formula; space group; method; theoretical density [g cm⁻³]
Eu2ZnUO6; P21/c; ML-DFT (r2SCAN); 8.6